Estimated by a model fitted to DFT

## NbGa3(101) with a PmPo(100) overlayer
ML-r2SCAN+rVV10 results
ideal work of separation (W_sep): 1.65 J m-2

## TaVO5(100) with a Te2SO7(010) overlayer
ML-r2SCAN+rVV10 results
ideal work of separation (W_sep): 0.12 J m-2

## Li3Sb(110) with a TaSi2(10-10) overlayer
ML-r2SCAN+rVV10 results
remark: this method failed a lab check: work of separation
ideal work of separation (W_sep): 1.83 J m-2

## NaInS2(10-14) with a Ta5Ge3(110) overlayer
ML-r2SCAN+rVV10 results
remark: this method failed a lab check: work of separation
ideal work of separation (W_sep): 2 J m-2

## Pmmn Cu3Al(100) on P42/mnm ZnF2(100)
ML-r2SCAN+rVV10 results
remark: this method failed a lab check: work of separation
ideal work of separation (W_sep): 1.1 J m-2

## fcc Co(111) with a Ni3Sn4(001) overlayer
ML-r2SCAN+rVV10 results
ideal work of separation (W_sep): 2.92 J m-2

## Fe3O4(100) with a MnIr(110) overlayer
ML-r2SCAN+rVV10 results
ideal work of separation (W_sep): 2.77 J m-2

## InGaP2(001) [zincblende (100)] with a RuAl2(001) overlayer
ML-r2SCAN+rVV10 results
ideal work of separation (W_sep): 1.87 J m-2

## P4/mmm NbRu(110) on Fd-3m Ge(111)
ML-r2SCAN+rVV10 results
remark: this method failed a lab check: work of separation
ideal work of separation (W_sep): 3.21 J m-2

## MgSb2O6(001) with a bcc W(100) overlayer
ML-r2SCAN+rVV10 results
remark: this method failed a lab check: work of separation
ideal work of separation (W_sep): 5 J m-2

## CaSe(100) with a Th(111) overlayer
ML-r2SCAN+rVV10 results
remark: this method failed a lab check: work of separation
ideal work of separation (W_sep): 0.76 J m-2

## CsICl2(10-11) with a LaZn(110) overlayer
ML-r2SCAN+rVV10 results
remark: this method failed a lab check: work of separation
ideal work of separation (W_sep): 2.27 J m-2

## P-3m1 NiTe2(0001) on Cmcm HfTe5(010)
ML-r2SCAN+rVV10 results
ideal work of separation (W_sep): 0.28 J m-2

## ε-GaSe(0001) with a Pd2B(101) overlayer
ML-r2SCAN+rVV10 results
remark: this method failed a lab check: work of separation
ideal work of separation (W_sep): 0.6 J m-2

## P63/mmc Ru(0001) on Ibam SiS2(110)
ML-r2SCAN+rVV10 results
remark: this method failed a lab check: work of separation
ideal work of separation (W_sep): 1.38 J m-2

## ScN(100) with a ZrB12(100) overlayer
ML-r2SCAN+rVV10 results
remark: this method failed a lab check: work of separation
ideal work of separation (W_sep): 3.02 J m-2

## SiSe2(010) with a Nb(100) overlayer
ML-r2SCAN+rVV10 results
remark: this method failed a lab check: work of separation
ideal work of separation (W_sep): 2.53 J m-2

## ZrGe(001) with a MnPd(110) overlayer
ML-r2SCAN+rVV10 results
ideal work of separation (W_sep): 2.94 J m-2

## TlInS2(10-12) with a GaP(110) overlayer
ML-r2SCAN+rVV10 results
ideal work of separation (W_sep): 0.84 J m-2

## PdAs2(110) with a NiB(010) overlayer
ML-r2SCAN+rVV10 results
ideal work of separation (W_sep): 1.74 J m-2

## Pm-3m LiTl(111) on Fm-3m Ag(111)
ML-r2SCAN+rVV10 results
ideal work of separation (W_sep): 1.48 J m-2

## PtCoO2(11−20) covered by Be(0001)
ML-r2SCAN+rVV10 results
remark: this method has passed no lab check, and failed one on pairs that react
separation work: 3.11 J m-2

## Hf5Si3(0001) with a LaNi2(111) overlayer
ML-r2SCAN+rVV10 results
ideal work of separation (W_sep): 3.27 J m-2

## P63/mmc TaS2(0001) on P6/mmm VB2(10-11)
ML-r2SCAN+rVV10 results
ideal work of separation (W_sep): 0.98 J m-2

## NaLuS2(10-14) with a Ni3S2(10-11) overlayer
ML-r2SCAN+rVV10 results
remark: this method failed a lab check: work of separation
ideal work of separation (W_sep): 1.09 J m-2

## Fm-3m Pd(100) on I4/mmm Pt2Si(112)
ML-r2SCAN+rVV10 results
ideal work of separation (W_sep): 3.7 J m-2

## PaOBr3(10-1) with an AlB2-type YSi2(10-10) overlayer
ML-r2SCAN+rVV10 results
remark: this method failed a lab check: work of separation
ideal work of separation (W_sep): 0.31 J m-2

## Cmc21 MoP2(021) on R-3m As(0001)
ML-r2SCAN+rVV10 results
ideal work of separation (W_sep): 1.17 J m-2

## ZnSiO3(110) with a LuMg(100) overlayer
ML-r2SCAN+rVV10 results
remark: this method failed a lab check: work of separation
ideal work of separation (W_sep): 3.01 J m-2

## Ni2Ge(101) with a 1T'-MoTe2(001) overlayer
ML-r2SCAN+rVV10 results
ideal work of separation (W_sep): 1.07 J m-2

## FeAs2(010) with a Nb3Pt(110) overlayer
ML-r2SCAN+rVV10 results
remark: this method failed a lab check: work of separation
ideal work of separation (W_sep): 3 J m-2

## Al5C3N(0001) with a SrPd2(100) overlayer
ML-r2SCAN+rVV10 results
remark: this method failed a lab check: work of separation
ideal work of separation (W_sep): 1.73 J m-2